Neural-network predictions for possibly hypothetical materials (not first-principles results).

* orthorhombic LuAgSb2Te5 [Cmc2_1, no. 36]: ML-r2SCAN+rVV10 hole effective mass 0.48 m₀
* orthorhombic HfAl2Se5 [Cmcm, no. 63]: ML-r2SCAN+rVV10 hole effective mass 0.57 m₀
* monoclinic NaRb3Cs2Cl6 [C2/m, no. 12]: ML-r2SCAN+rVV10 hole effective mass 5.8 m₀
* triclinic ScMgSN [P1, no. 1]: ML-r2SCAN hole effective mass 0.80 m₀